{"formula": "C₂H₆OS", "sg": "P2₁/c", "xc": "ML-r2SCAN+rVV10", "energy distance from the lowest conduction band to the next [eV]": 0.0}
{"formula": "(C₆H₁₈B₂)Cl₂", "sg": "P6₃/mmc", "xc": "ML-r2SCAN+rVV10", "energy distance from the lowest conduction band to the next [eV]": 0.1}
{"formula": "As₈B₃CaK₆Na₃", "sg": "Ibam", "xc": "ML-r2SCAN+rVV10", "energy distance from the lowest conduction band to the next [eV]": 0.0}
{"formula": "CaGa₂Se₂Te₂", "sg": "Cccm", "xc": "ML-r2SCAN+rVV10", "energy distance from the lowest conduction band to the next [eV]": 1.1}
{"formula": "Cl₄I₂Rb₂Th", "sg": "I4/mmm", "xc": "ML-r2SCAN+rVV10", "energy distance from the lowest conduction band to the next [eV]": 0.0}
{"formula": "BHo₉O₁₈Rh₂", "sg": "P2₁/m", "xc": "ML-DFT (r2SCAN)", "energy distance from the lowest conduction band to the next [eV]": 0.1}
{"formula": "CsCuSe₄", "sg": "P2₁2₁2₁", "xc": "ML-r2SCAN+rVV10", "energy distance from the lowest conduction band to the next [eV]": 0.0}
{"formula": "Bi₃Nb₃Ni₂O₁₄", "sg": "R-3m", "xc": "ML-DFT (r2SCAN)", "energy distance from the lowest conduction band to the next [eV]": 0.1}
{"formula": "BeMgO₈W₂", "sg": "I4₁/a", "xc": "ML-DFT (r2SCAN)", "energy distance from the lowest conduction band to the next [eV]": 0.0}
{"formula": "AlSb(BO3)2", "sg": "C2", "xc": "ML-DFT (r2SCAN)", "energy distance from the lowest conduction band to the next [eV]": 1.7}
{"formula": "Pt₃Rb₂Te₄", "sg": "Fmmm", "xc": "ML-r2SCAN+rVV10", "energy distance from the lowest conduction band to the next [eV]": 0.5}
{"formula": "Mg4SiN4", "sg": "P21/m", "xc": "ML-DFT (r2SCAN)", "energy distance from the lowest conduction band to the next [eV]": 1.4}
{"formula": "BrH₂LaO₂", "sg": "P2₁/m", "xc": "ML-r2SCAN+rVV10", "energy distance from the lowest conduction band to the next [eV]": 0.2}
{"formula": "H₇KMg₂Na₂", "sg": "Cm", "xc": "ML-r2SCAN+rVV10", "energy distance from the lowest conduction band to the next [eV]": 0.7}
{"formula": "Br₇Sc₃Te", "sg": "P3m1", "xc": "ML-r2SCAN+rVV10", "energy distance from the lowest conduction band to the next [eV]": 0.0}
{"formula": "radium sulfide (RaS)", "sg": "P-6m2", "xc": "ML-r2SCAN+rVV10", "energy distance from the lowest conduction band to the next [eV]": 1.8}